ML-DFT-r2SCAN gives Sn3MoAs4 (space group Pnc2) an E_f of -0.07 eV atom⁻¹.